{"compound": "Tb3Co2Bi3", "space_group": "I4/mmm", "system": "(110) surface", "method": "ML-DFT (r2SCAN)", "H adsorption energy (r2SCAN) [eV]": -0.92}